# ML estimates for possibly hypothetical materials (not first-principles results)

* 1L-SnO/Rh(111): ML-r2SCAN+rVV10 with HSE06 band edges (remark: this method failed a lab check) electron Schottky barrier 1.81 eV
* monolayer MoSSe (S side down) on graphite: ML-r2SCAN+rVV10 with HSE06 band edges (remark: this method failed a lab check) electron Schottky barrier 0.21 eV
* 1L-MoTe₂/RuAl(110): ML-r2SCAN+rVV10 with HSE06 band edges (remark: this method failed a lab check) electron Schottky barrier 0.68 eV
* 1L-PdSe₂/Fe(110): ML-r2SCAN+rVV10 with HSE06 band edges (remark: this method failed a lab check) electron Schottky barrier 1.09 eV
* 1L-phosphorene/TiN(110): ML-r2SCAN+rVV10 with HSE06 band edges (remark: this method failed a lab check) electron Schottky barrier 0.42 eV
* 1L-BiOCl/Ti₃C₂Cl₂: ML-r2SCAN+rVV10 with HSE06 band edges (remark: this method failed a lab check) electron Schottky barrier -0.02 eV
* 1L-WSe₂/TaC(100): ML-r2SCAN+rVV10 with HSE06 band edges (remark: this method failed a lab check) electron Schottky barrier 0.33 eV
* 1L-MoTe₂/Au(100): ML-r2SCAN+rVV10 with HSE06 band edges (remark: this method failed a lab check) electron Schottky barrier 0.65 eV
* 1L-α-In₂Se₃ (octahedral In down)/Mg(0001): ML-r2SCAN+rVV10 with HSE06 band edges (remark: this method failed a lab check) electron Schottky barrier -0.30 eV
* 1L-α-In₂Se₃ (octahedral In down)/Al(100): ML-r2SCAN+rVV10 with HSE06 band edges (remark: this method failed a lab check) electron Schottky barrier -0.01 eV
* monolayer InSe on Cd(0001): ML-r2SCAN+rVV10 with HSE06 band edges (remark: this method failed a lab check) electron Schottky barrier 0.05 eV
* 1L-WSi₂N₄/TiC(100): ML-r2SCAN+rVV10 with HSE06 band edges (remark: this method failed a lab check) electron Schottky barrier 1.39 eV
* 1L-GaS/AuIn₂(111): ML-r2SCAN+rVV10 with HSE06 band edges (remark: this method failed a lab check) electron Schottky barrier 0.60 eV
* 1L-MoS₂/TiSe₂: ML-r2SCAN+rVV10 with HSE06 band edges (remark: this method failed a lab check) electron Schottky barrier 1.24 eV
* 1L-SnSe/IrO₂(110): ML-r2SCAN+rVV10 with HSE06 band edges (remark: this method failed a lab check) electron Schottky barrier 0.90 eV
* 1L-h-BN/Sn(101): ML-r2SCAN+rVV10 with HSE06 band edges (remark: this method failed a lab check) electron Schottky barrier 2.82 eV
* 1L-WSi₂N₄/AuIn₂(111): ML-r2SCAN+rVV10 with HSE06 band edges (remark: this method failed a lab check) electron Schottky barrier 0.87 eV
* monolayer BiOI on ZrSiTe: ML-r2SCAN+rVV10 with HSE06 band edges (remark: this method failed a lab check) electron Schottky barrier 0.10 eV
* 1L-MoSSe (S side down)/Au(111): ML-r2SCAN+rVV10 with HSE06 band edges (remark: this method failed a lab check) electron Schottky barrier 0.44 eV
* 1L-GeS/Bi(01-12): ML-r2SCAN+rVV10 with HSE06 band edges (remark: this method failed a lab check) electron Schottky barrier 1.10 eV
* 1L-PdS₂/Ir(100): ML-r2SCAN+rVV10 with HSE06 band edges (remark: this method failed a lab check) electron Schottky barrier 0.75 eV
* 1L-SnS/RhTe₂: ML-r2SCAN+rVV10 with HSE06 band edges (remark: this method failed a lab check) electron Schottky barrier 1.53 eV
* monolayer ZrNCl on Td-WTe2: ML-r2SCAN+rVV10 with HSE06 band edges (remark: this method failed a lab check) electron Schottky barrier 0.21 eV
* monolayer GaTe on HfSiS: ML-r2SCAN+rVV10 with HSE06 band edges (remark: this method failed a lab check) electron Schottky barrier 1.14 eV
* 1L-BiOI/PdBi₂: ML-r2SCAN+rVV10 with HSE06 band edges (remark: this method failed a lab check) electron Schottky barrier -0.48 eV
* 1L-ZrSe₃/Ir(111): ML-r2SCAN+rVV10 with HSE06 band edges (remark: this method failed a lab check) electron Schottky barrier 0.27 eV
* monolayer Sb2Te3 on NiAl(110): ML-r2SCAN+rVV10 with HSE06 band edges (remark: this method failed a lab check) electron Schottky barrier -0.26 eV
* 1L-InSe/V(110): ML-r2SCAN+rVV10 with HSE06 band edges (remark: this method failed a lab check) electron Schottky barrier 0.95 eV
* monolayer PbI2 on RhTe2: ML-r2SCAN+rVV10 with HSE06 band edges (remark: this method failed a lab check) electron Schottky barrier 0.78 eV
* 1L-Bi₂Se₃/Cd(0001): ML-r2SCAN+rVV10 with HSE06 band edges (remark: this method failed a lab check) electron Schottky barrier -0.87 eV
* monolayer GaTe on TaSe2: ML-r2SCAN+rVV10 with HSE06 band edges (remark: this method failed a lab check) electron Schottky barrier 1.66 eV